- Rb6IBr5 (space group C2/m): ML-r2SCAN+rVV10 E_coh (SOC) 3.00 eV/atom
- Mg8Ga2CoBi7 (space group R-3m): ML-r2SCAN+rVV10 atomic volume 25.5 Å³ per atom
- Ho3B5O12 (space group Pmna): ML-r2SCAN shifted to the HSE06 gap direct-transition absorption onset at α = 1 × 10⁴ cm⁻¹ 7.58 eV
- ScNi2TiO6 (space group R3): ML-r2SCAN+U stiffness matrix element C33 273 GPa
- FePt4Ag (space group P4/mmm): ML-r2SCAN meta-GGA real part of the relative permittivity at 633 nm -13.5
- barium difluoride (BaF2) (space group P212121), (101)-oriented surface, from the bulk band edges: ML-r2SCAN meta-GGA EA 0.07 eV
- MgRh2Zn9 (space group Pmma): ML-r2SCAN meta-GGA position of the lowest plasmon resonance 13.7 eV
- SrAuF4 (space group I4/mcm): ML-r2SCAN with spin–orbit coupling SOC-induced valence-band spin splitting 0.00 meV
- Ba6NiPt2 (space group C2/m): ML-r2SCAN+rVV10 formation energy with SOC -0.38 eV/atom
- SrLaCuN2 (space group Cmmm): ML-r2SCAN meta-GGA energy of cohesion 4.71 eV/atom
- MgZr2Co2Ni (space group Pmm2): ML-r2SCAN meta-GGA largest local moment 1.29 μ_B
- hexagonal WSe2(0001) on rhombohedral RbTmS2(0001): ML-r2SCAN+rVV10 interface dipole potential step ΔV 2.28 eV